LuGa<sub>2</sub>AlO<sub>6</sub> [Amm2] by ML-r²SCAN+rVV10, averaged at 300 K => mean hole mass 2.63 mₑ